# Surrogate-model predictions for known or invented materials

Compound & Method & Remark & Density ρ [g/cm3] \\
\hline
amorphous Ge14S47Te39 & ML-r2SCAN+rVV10 & a learned potential made the glass & 4.1 \\
glassy 41.9Ta$_2$O$_5$–29.1La$_2$O$_3$–29.1HfO$_2$ (mol%) & ML-r2SCAN+rVV10 & a learned potential made the glass & 7.6 \\
glassy Nb$_9$S$_{81}$Se$_{10}$ & ML-r2SCAN+rVV10 & a learned potential made the glass & 2.6 \\
glassy 21.4La$_2$O$_3$–21.4Nb$_2$O$_5$–30TeO$_2$–27.1MgO (mol%) & ML-r2SCAN+rVV10 & a learned potential made the glass & 5.3 \\
amorphous Sn34Al31In23S12 oxide & ML-r2SCAN+rVV10 & a learned potential made the glass & 5.3 \\
glassy 77.7HfO$_2$–14.3P$_2$O$_5$–8BaO (mol%) & ML-r2SCAN+rVV10 & a learned potential made the glass & 7.0 \\
glassy La$_{0.66}$Zr$_{0.34}$O$_{1.133}$N$_{0.358}$ & ML-r2SCAN+rVV10 & a learned potential made the glass & 5.9 \\
melt-quenched amorphous Co$_{50}$B$_{21}$Ta$_{14}$Fe$_{15}$ & ML-r2SCAN & a learned potential made the glass & 10.1 \\
amorphous Au67Nb17Ti16 oxide & ML-r2SCAN+rVV10 & a learned potential made the glass & 7.5 \\
glassy 73.8SiO$_2$–14.3B$_2$O$_3$–4.8Al$_2$O$_3$–7.1PbO (mol%) & ML-r2SCAN+rVV10 & a learned potential made the glass & 2.5 \\
glassy 69.1HfO$_2$–24.5PbO–6.4P$_2$O$_5$ (mol%) & ML-r2SCAN+rVV10 & a learned potential made the glass & 8.2 \\
glassy 35.1B$_2$O$_3$–33.8HfO$_2$–31.1SiO$_2$ (mol%) & ML-r2SCAN+rVV10 & a learned potential made the glass & 3.9 \\
glassy Al$_{12}$Sb$_8$Te$_{68}$Se$_{12}$ & ML-r2SCAN+rVV10 & a learned potential made the glass & 5.3 \\
glassy Si$_{0.65}$Y$_{0.26}$Al$_{0.09}$O$_{0.73}$N$_{0.73}$ & ML-r2SCAN+rVV10 & a learned potential made the glass & 3.6 \\
glassy 64ZnO–26WO$_3$–10GeO$_2$ (mol%) & ML-r2SCAN+rVV10 & a learned potential made the glass & 5.9 \\
amorphous Te50Co23Zr17Ta10 oxide & ML-r2SCAN+rVV10 & a learned potential made the glass & 5.6 \\